| Compound | Symmetry | Case | Method | Remark | Result |
|---|---|---|---|---|---|
| R-3c LaAlO3(11-20) on Pm-3m NdCd(110) | - | - | ML-r2SCAN+rVV10 | this method failed a lab check | work of separation W_sep 1.9 J/m^2 |
| CaZn3S4 | P-421m | - | ML-r2SCAN | - | total (electronic + ionic) dielectric constant 9 |
| amorphous Sc₂₅.₉Ta₁₀.₁O₆₄ | - | - | ML-r2SCAN | a learned potential made the glass | zero-frequency dielectric constant 21 |
| 1L-arsenene supported on rhenium(101̄0) | - | - | ML-r2SCAN+rVV10 with HSE06 band edges | this method failed a lab check | n-type Schottky barrier height 1.0 eV |
| Au₄In₃ | I4̄3d | - | ML-r2SCAN | - | B0 91 GPa |
| BaCuPS4 | I-4 | (121) surface | ML-r2SCAN+rVV10 | - | ionization potential 5.1 eV |
| Ta₃C₂S₂ | P3m1 | - | ML-r2SCAN | without LO-TO splitting | highest phonon wavenumber at q = 0 (without LO–TO splitting) 656 cm-1 |
| Tl2InTaS5 | Pc | at 300 K | ML-r2SCAN+rVV10 | - | lattice thermal conductivity κl in the absence of isotopic disorder 0.6 W/m·K |
| CaLaAgTe₃ | P2₁/m | sodium on the calcium site (NaCa) | ML-DD-RSH-CAM | further charges may be stable | trap level Et − Ev (0/+1) 0.0 eV |
| Ag(H) alloy at 500 K | - | - | ML-r2SCAN | - | grain boundary segregation free energy 0.0 eV |
| Ba₂SrWN₄ | Pmn2₁ | - | ML-r2SCAN | - | formation energy per atom -1.1 eV atom⁻¹ |
| AlMg(011̄5) surface | R3̄m | - | ML-r2SCAN+D4 | - | workfunction 3.8 eV |